{"formula": "amorphous Sb4Se93Te3", "xc": "ML-r²SCAN+rVV10", "remark": "a learned potential made the glass", "density ρ [g cm⁻³]": 4.35}